Machine-learning estimates, not calculations

| formula | functional | remark | work of separation [J m-2] |
|---|---|---|---|
| F-43m AlAs(100) on Fd-3m MgAl2O4(100) | ML-estimated r2SCAN+rVV10 | - | 2.96 |
| CaI2(0001)/Rb2HgO2(101) | ML-estimated r2SCAN+rVV10 | - | 0.14 |
| Fd-3m LaPt2(100) on Fd-3m YRh2(100) | ML-estimated r2SCAN+rVV10 | - | 4.3 |
| Cmcm NiB(010) on Pm-3m CsHgF3(110) | ML-estimated r2SCAN+rVV10 | this method failed a lab check: work of separation | 1.06 |
| P63/mmc Re(10-11) on I-42m Ag2ZnSnS4(103) | ML-estimated r2SCAN+rVV10 | this method failed a lab check: work of separation | 3.32 |
| ThTe(110)/LaPt2(111) | ML-estimated r2SCAN+rVV10 | - | 2.17 |
| Im-3 IrAs3(110) on Fm-3m KCl(100) | ML-estimated r2SCAN+rVV10 | - | 0.44 |
| WSi2(001)/NiB(111) | ML-estimated r2SCAN+rVV10 | - | 2.9 |